Machine-learning estimates, not calculations

With surrogate r2SCAN+rVV10, we obtain for Pm-3n V3Sb(110) on Pnnm PtGe2(110) a work of separation of 4.49 J/m².
Calculations on Bi2GeO5 (100) [Cmc2_1]/BST50 (100) [I4mm] [perovskite (110)] with surrogate r2SCAN+rVV10 yield a work of separation of 1.63 J/m².